Surrogate-model predictions

We ran ML-estimated HSE06 on the Ni_Ti substitutional defect and Ga at a site normally held by Ti side by side in rutile TiO2 (remark: shallow levels aren't counted) and found that its (0/-1) level measured from the valence band maximum is 0.56 eV.
When a Si_Zn substitution paired with Sn substituting for Ga in InGaZnO4 in P2/m (an ordered alloy) is calculated with estimated HSE06 (remark: shallow levels aren't counted), the ε(+3/+1) referenced to the valence band edge is 2.94 eV.
When a complex of a Ta_La substitution and Y in place of one La atom in A-type La2O3 is calculated with ML-estimated HSE06 (remark: shallow levels aren't counted), the transition level above valence band (0/-2) is 5 eV.
We ran ML-predicted HSE06 on a pair made of a B vacancy defect and an interstitial vanadium atom in h-boron nitride (remark: shallow levels aren't counted) and found that its donor level (+/0) above E$_{v}$ is 2.24 eV.
When a Cr_i interstitial beside Sn substituting for C in C in Fd-3m is calculated with ML-HSE06 (remark: shallow levels aren't counted), the ε(0/-1) referenced to the valence band edge is 4.54 eV.
When Br on Sb's site next to interstitial F in zinc-blende GaSb is calculated with ML-HSE06 (remark: shallow levels aren't counted), the transition level above valence band (+1/-1) is 0.65 eV.
When As substituting for O next to La at a site normally held by Zn in wurtzite ZnO is calculated with surrogate HSE06 (remark: shallow levels aren't counted), the thermodynamic +2/+1 level above the valence band is 0.57 eV.
We ran estimated HSE06 on a Cu atom occupying a Ga site next to Y on the In site in In0.5Ga0.5As, with In and Ga in alternate (001) planes (the real alloy is mostly random) (remark: shallow levels aren't counted) and found that its transition level above valence band (0/-1) is 0.08 eV.
When the Co interstitial in the first coordination shell of the Cl interstitial in α-Al2O3 is calculated with surrogate HSE06 (remark: shallow levels aren't counted), the +4/+3 thermodynamic level (from VBM) is 0.53 eV.
When the Ca_Ge-Y_Ge complex in argutite (GeO2) is calculated with ML-HSE06 (remark: shallow levels aren't counted), the position of the +2/+1 level above the VBM is 0.01 eV.
We ran ML-predicted HSE06 on substitutional Nb on the In sublattice beside C replacing an In atom in zinc-blende InP (remark: shallow levels aren't counted) and found that its (+3/+2) level measured from the valence band maximum is 0.5 eV.
We ran ML-predicted HSE06 on Nb on Hf's site next to interstitial H in ferroelectric orthorhombic HfO2 (remark: shallow levels aren't counted) and found that its -3/-4 thermodynamic level (from VBM) is 5.86 eV.
We ran ML-HSE06 on a nearest-neighbor pair of substitutional Cu on the Hf sublattice and a C_Zr substitution in Hf0.5Zr0.5O2 in hafnia's polar orthorhombic form, with Hf and Zr in alternate (001) planes (remark: shallow levels aren't counted) and found that its -5/-7 thermodynamic level (from VBM) is 5.36 eV.
When one S atom in place of a host O atom in the first coordination shell of a single In atom replacing Zr in monoclinic ZrO2 is calculated with estimated HSE06 (remark: shallow levels aren't counted), the transition level above valence band (+1/-1) is 2.13 eV.
We ran estimated HSE06 on Be at an interstitial site adjacent to one Zn atom in place of a host Ga atom in monoclinic Ga2O3 (remark: shallow levels aren't counted) and found that its thermodynamic +2/+1 level above the valence band is 0.16 eV.
We ran ML-predicted HSE06 on S at a Se site paired with the Se vacancy in zinc-blende ZnSe in F-43m (remark: shallow levels aren't counted) and found that its (+2/0) level measured from the valence band maximum is 1.36 eV.
When Ga on In's site next to Na on In's site in bixbyite In2O3 is calculated with ML-HSE06 (remark: shallow levels aren't counted), the ε(0/-1) − E_V is 0.88 eV.
We ran ML-HSE06 on a complex of Li substituting for Be and Zn on the Be site in α-BeO (remark: shallow levels aren't counted) and found that its location of ε(-1/-3) above the valence band edge is 8.95 eV.
When Li at a site normally held by Si and Ga on the Si sublattice on neighbouring sites in α-quartz SiO2 is calculated with ML-HSE06 (remark: shallow levels aren't counted), the 0/-1 ionization level above the VBM is 2.32 eV.
We ran ML-estimated HSE06 on a nearest-neighbor pair of S in place of one O atom and a Cl_O substitution in orthorhombic Si2N2O (remark: shallow levels aren't counted) and found that its +2/+1 level, VBM-referenced is 0.36 eV.
We ran estimated HSE06 on Fe occupying one Al site adjacent to As at a site normally held by N in wurtzite AlN (remark: shallow levels aren't counted) and found that its transition level above valence band (+3/+2) is 0.41 eV.
We ran ML-predicted HSE06 on C replacing a Ga atom paired with F on the N site in wurtzite GaN (remark: shallow levels aren't counted) and found that its thermodynamic charge transition level (+1/0) from the valence band is 3.17 eV.
We ran surrogate HSE06 on a complex of substitutional O on the C sublattice and substitutional Sn on the Si sublattice in 4H-SiC (remark: shallow levels aren't counted) and found that its ε(+1/0) referenced to the valence band edge is 1.96 eV.
We ran ML-HSE06 on Ag on Si's site next to N on Si's site in diamond cubic Si in Fd-3m (remark: shallow levels aren't counted) and found that its transition level above valence band (+1/0) is 0.19 eV.
When the C_Si-Na_i pair in beta-Si3N4 is calculated with surrogate HSE06 (remark: shallow levels aren't counted), the 0/-1 charge-state transition energy above the VBM is 3.27 eV.
We ran estimated HSE06 on the Mg_Sn-V_Sn complex in alpha-SnO in P4/nmm (remark: shallow levels aren't counted) and found that its 0/-2 level, VBM-referenced is 0.04 eV.
We ran ML-HSE06 on a complex of interstitial germanium and interstitial lithium in SiGe, ordered as zinc blende (the real alloy is random) (remark: shallow levels aren't counted) and found that its ε(+1/-1) referenced to the valence band edge is 1.09 eV.
We ran ML-estimated HSE06 on an extra, interstitial oxygen atom beside a V_F vacancy in cubic CaF2 (remark: shallow levels aren't counted) and found that its ε(+2/+1) − E_V is 0.79 eV.
When the Ba_Y-Si_Y pair in bixbyite Y2O3 is calculated with ML-estimated HSE06 (remark: shallow levels aren't counted), the transition level above valence band (+2/+1) is 0.49 eV.
We ran ML-HSE06 on substitutional rhenium on the molybdenum site next to a vanadium interstitial defect in molybdenite (MoS2) in P6_3/mmc (remark: shallow levels aren't counted) and found that its transition level above valence band (+3/+2) is 0.05 eV.
We ran ML-estimated HSE06 on Ba on Sc's site next to Cl on O's site in cubic Sc2O3 in Ia-3 (remark: shallow levels aren't counted) and found that its transition level above valence band (0/-1) is 5.4 eV.
We ran surrogate HSE06 on phosphorus at a tellurium site beside niobium replacing a zinc atom in zinc-blende ZnTe (remark: shallow levels aren't counted) and found that its transition level above valence band (-1/-2) is 2.22 eV.